Estimated by a model fitted to DFT

surrogate r²SCAN+rVV10 gives a Nb (110) coating on PbO (001) (remark: this method failed a lab check: a work of adhesion's change between two substrates) a work of separation W_sep of 0.72 J m-2.